A fitted model's guesses for known or invented materials (not first-principles results).

With ML-HSE06 hybrid DFT, we obtain for Al$_{4}$Hg$_{5}$Te$_{2}$O$_{17}$ (F$\bar{4}$3m) a predicted band-gap energy of 1.81 eV.
Calculations on Ba2Mg3NiPd4 (P-4m2) with ML-r2SCAN meta-GGA yield a plasma frequency of 3.06 eV.
Calculations on BaGe$_{2}$F$_{6}$ (C2/c) with ML-r2SCAN meta-GGA yield an ε(0) of 8.5.
Calculations on amorphous 80.2ZnO–13.2Ga$_{2}$O$_{3}$–6.6Al$_{2}$O$_{3}$ (mol%) with ML-r2SCAN meta-GGA (remark: a learned potential made the glass) yield an ε$_{s}$ of 11.6.
With ML-GGA-PBEsol, we obtain for the (310) facet of Mo$_{3}$Ta (Pm$\bar{3}$n) a surface energy of 3.31 J/m2.
Calculations on the Zn$_{x}$Cd$_{1-x}$Se (x = 0.4375)/Al$_{0.8125}$Ga$_{0.1875}$As$_{0.625}$P$_{0.375}$ interface, coherently strained to (110)-oriented InP with ML-HSE06 with spin–orbit coupling (remark: this method failed a lab check) yield a conduction band offset ΔE$_{c}$ (positive if lower in Zn$_{0.4375}$Cd$_{0.5625}$Se) of 0.49 eV.
Calculations on the (001) surface of TcNaAl2Si2 (P4mm) with ML-r2SCAN meta-GGA yield a surface energy of 0.35 J/m2.
With ML-HSE06 hybrid DFT, we obtain for MgPa$_{4}$O$_{10}$ (I4/m) a predicted band-gap energy of 0.00 eV.
Calculations on Zr$_{2}$MnGe$_{3}$TeO$_{15}$ (P$\bar{1}$) with ML-r2SCAN meta-GGA yield an electron band mass of 6.3 m0.
Calculations on the Al$_{0.6875}$Ga$_{0.3125}$P$_{0.625}$Sb$_{0.375}$/ZnS$_{0.5}$Se$_{0.25}$Te$_{0.25}$ interface, coherently strained to (001)-oriented GaAs with ML-HSE06 with spin–orbit coupling (remark: this method failed a lab check) yield a conduction band offset ΔE$_{c}$ (positive if lower in Al$_{0.6875}$Ga$_{0.3125}$P$_{0.625}$Sb$_{0.375}$) of -0.02 eV.
With ML-r2SCAN meta-GGA, we obtain for a film of Hf$_{2}$Ga on GaP(110) an interfacial energy of 0.13 J/m2.
Calculations on the (100) facet of BaAg$_{2}$SiS$_{4}$ (I222) with ML-r2SCAN+rVV10 yield a VBM depth below vacuum of 5.27 eV.